La5AgSn2 [I4/mmm] by ML-r2SCAN -> interband ε2 (3 eV) 10
orthorhombic Zn3PdBa4 [#25] by ML-r2SCAN -> interband ε2 (3 eV) 5.8
tetragonal CaTh [#141] by ML-r2SCAN -> interband ε2 (3 eV) 7.0
ψ-In2Au3 by ML-r2SCAN -> interband ε2 (3 eV) 7.6
tetragonal Ag3Zn5CaSr [#123] by ML-r2SCAN -> interband ε2 (3 eV) 4.6
tetragonal As5Zn2Mn [#139] by ML-r2SCAN -> interband ε2 (3 eV) 17
monoclinic Sn4Al2Sc3 [#12] by ML-r2SCAN -> interband ε2 (3 eV) 20
tetragonal Sr2Si6Ni3Ir8 [#136] by ML-r2SCAN -> interband ε2 (3 eV) 13
tetragonal SnNbY [#129] by ML-r2SCAN -> interband ε2 (3 eV) 14
monoclinic Co6TaBaP3N2 [#12] by ML-r2SCAN -> interband ε2 (3 eV) 11
rhombohedral Sr2Pt6SiLa [#166] by ML-r2SCAN -> interband ε2 (3 eV) 12
hexagonal Mn2LaGe2 [#187] by ML-r2SCAN -> interband ε2 (3 eV) 13
tetragonal YSc4S5 [#139] by ML-r2SCAN -> interband ε2 (3 eV) 1.2
tetragonal Bi2NiBa [#139] by ML-r2SCAN+rVV10 -> interband ε2 (3 eV) 6.9
hexagonal SnZnMg14 [#187] by ML-r2SCAN -> interband ε2 (3 eV) 3.8
tetragonal Al16CrTi15 [#123] by ML-r2SCAN -> interband ε2 (3 eV) 14
Zn2AsRh2 [P-6m2] by ML-r2SCAN -> interband ε2 (3 eV) 11
tetragonal Al9Mg3La2 [#127] by ML-r2SCAN -> interband ε2 (3 eV) 16
tetragonal IrNi2Nb2 [#127] by ML-r2SCAN -> interband ε2 (3 eV) 31
tetragonal Ru3Sc5 [#123] by ML-r2SCAN -> interband ε2 (3 eV) 13
CsHg3O9 [R3m] by ML-r2SCAN -> interband ε2 (3 eV) 1.7
hexagonal UAl7Fe27Si2Ir [#187] by ML-r2SCAN -> interband ε2 (3 eV) 15
monoclinic SiIr2Pd3Pt12 [#12] by ML-r2SCAN -> interband ε2 (3 eV) 12
BaSrZn4Ga2Cu4 [Pm] by ML-r2SCAN -> interband ε2 (3 eV) 10